# Estimates from a network trained on simulations for possibly hypothetical materials (not simulated directly)

At the ML-r2SCAN level, SZnSi4 (Cmmm, no. 65) shows a cohesive energy with spin-orbit coupling of 3.93 eV/atom.

According to ML-r2SCAN, Cu3RhO4 (P2/c, no. 13) has a cohesive energy with spin-orbit coupling of 4.26 eV/atom.

At the ML-r2SCAN+rVV10 level, PtIrO4 (C2/m, no. 12) shows a cohesive energy with spin-orbit coupling of 4.74 eV/atom.

According to ML-r2SCAN, Na2Cr2HfS6 (C2/m, no. 12) has a cohesive energy with spin-orbit coupling of 4.38 eV/atom.